Surrogate-model predictions

Q: What does ML-predicted r2SCAN+rVV10 give for the Ta2C (0001)/WO3 (001) interface (remark: this method failed a lab check: work of separation)?
A: The work of separation is 2.59 J/m².

Task: estimate the ML-predicted r2SCAN+rVV10 result for the Mo2N (101)/ZnSnSb2 (110) interface (remark: this method failed a lab check: work of separation).
Answer: work of separation 3.05 J/m²

Q: What does ML-predicted r2SCAN+rVV10 give for R-3m PtCoO2(0001) on P6/mmm SrAg5(11-21)?
A: The work of separation is 3.57 J/m².

Q: What does ML-predicted r2SCAN+rVV10 give for the ZrMo2O8 (20-1)/BaAu2P4 (011) interface?
A: The work of separation is 0.84 J/m².

Q: What does ML-predicted r2SCAN+rVV10 give for R-3m HgIn(01-12) on F-43m CdSe(110) (remark: this method failed a lab check: work of separation)?
A: The work of separation is 0.58 J/m².

Task: estimate the ML-predicted r2SCAN+rVV10 result for P63/mmc Sc2O2S(0001) on Immm CsS(010).
Answer: work of separation 0.33 J/m²

Task: estimate the ML-predicted r2SCAN+rVV10 result for the TmTl (110)/NdMg2 (111) interface.
Answer: work of separation 1.79 J/m²

Task: estimate the ML-predicted r2SCAN+rVV10 result for a film of Ni (111) on NiSi2 (111) (remark: this method has passed no lab check, and failed one on pairs that react).
Answer: work of separation 3.99 J/m²

Q: What does ML-predicted r2SCAN+rVV10 give for a film of Be (0001) on Y2SiO5 (001) (remark: this method failed a lab check: a work of adhesion's change between two substrates)?
A: The work of separation is 1.09 J/m².

Q: What does ML-predicted r2SCAN+rVV10 give for the Pt2Si3 (0001)/CaIn2P2 (0001) interface (remark: this method failed a lab check: work of separation)?
A: The work of separation is 2.23 J/m².

Q: What does ML-predicted r2SCAN+rVV10 give for the GdScO3 (110)/MgTi2O5 (110) interface?
A: The work of separation is 1.8 J/m².

Task: estimate the ML-predicted r2SCAN+rVV10 result for a film of AgMg (110) on MgWO4 (010) (remark: this method failed a lab check: a work of adhesion's change between two substrates).
Answer: work of separation 0.7 J/m²

Task: estimate the ML-predicted r2SCAN+rVV10 result for Fd-3m LiGa(111) on P63/m Si3N4(0001) (remark: this method failed a lab check: work of separation).
Answer: work of separation 2.42 J/m²

Task: estimate the ML-predicted r2SCAN+rVV10 result for I4/mcm Cr5B3(001) on F-43m BeSe(110) (remark: this method failed a lab check: work of separation).
Answer: work of separation 2.58 J/m²

Q: What does ML-predicted r2SCAN+rVV10 give for I4/mmm In(110) on Pm-3n Nb3Sn(100)?
A: The work of separation is 2.61 J/m².

Task: estimate the ML-predicted r2SCAN+rVV10 result for the HfC (100)/Ba4As2O (001) interface (remark: this method failed a lab check: work of separation).
Answer: work of separation 0.73 J/m²